Surrogate-model predictions

ML-estimated r²SCAN+rVV10 gives SnF3(100) with a ThS2(100) overlayer a work per unit area to separate the interface into two free surfaces of 0.84 J/m2.
ML-estimated r²SCAN+rVV10 predicts that VIr3(110) with a LaZn(100) overlayer has a work per unit area to separate the interface into two free surfaces of 4.48 J/m2.